Calculated results with some random noise added

α-Al2O3, La on the Al site next to a vacant Al site / approximate HSE06 (remark: La_Al–v_Al(0) can rearrange into a lower defect; the host may rearrange around La_Al–v_Al(0); La_Al–v_Al can rearrange into a lower defect) / transition level above valence band (0/-1): 2.54 eV
wurtzite GaN (P63mc), first-neighbour pair formed by a single H interstitial and Cd on the Ga sublattice / approximate HSE06 / neutral-state association energy: 4.24 eV
monoclinic HfO2 (P21/c), nearest-neighbor pair of Zr at a Hf site and a Ca atom occupying a Hf site / approximate HSE06 / complex binding energy with E_F at mid-gap: 0.01 eV
HfZrO4 (Pc), N_O-N_O complex, an ordered alloy / approximate HSE06 / binding energy associated with N_O(0) + N_O(+1) → N_O–N_O(+1): 2.44 eV
3C-SiC (F-43m), nearest-neighbor pair of interstitial H and Al on the Si site / approximate HSE06 / binding energy associated with Al_Si(-1) + H_i(+1) → Al_Si–H_i(0): 1.02 eV